Compound, Space group, Method, Elastic constant C13 [GPa]
Si11H4O3S2, P21, ML-r2SCAN+rVV10, 12
CaPt4Ga8, I4/mmm, ML-r2SCAN, 88
Cs4Mg3SnI12, P63/m, ML-r2SCAN+rVV10 and r2SCAN, 10
Ca3YTe4, R-3m, ML-r2SCAN+rVV10, 34